Rough figures, taken from calculations and perturbed at random

Within approximate HSE06, S substituting for O paired with one Ba atom in place of a host Hf atom at nearest-neighbour distance in monoclinic HfO2 is found to have an energy lowering upon pairing, Ba_Hf(-2) + S_O(0) → Ba_Hf–S_O(-2) of 0.21 eV.
Within approximate HSE06, a carbon atom occupying an aluminum site next to germanium in place of one aluminum atom in α-Al2O3 (R-3c) is found to have a location of ε(+2/+1) above the valence band edge of 4.45 eV.
The H_i defect immediately neighbouring interstitial H in wurtzite GaN was studied in approximate HSE06, where its pair binding energy at total charge +2 equals -0.01 eV.
Sc on Zr's site next to Ta on Zr's site in monoclinic ZrO2 was studied in approximate HSE06, where its binding energy of the pair in charge state -1 equals 0.24 eV.
The Al_Si substitutional defect paired with the C interstitial at nearest-neighbour distance in 4H-SiC was studied in approximate HSE06, where its location of ε(-1/-2) above the valence band edge equals 3.66 eV.
The S_N-V_N complex in 2H-AlN was studied in approximate HSE06 (remark: S_N–v_N(+4) may not be converged), where its transition level above valence band (+4/+3) equals 0.69 eV.
Within approximate HSE06, In on the Si sublattice and the Si monovacancy side by side in c-Si is found to have a pair binding energy at total charge +1 of 2.84 eV.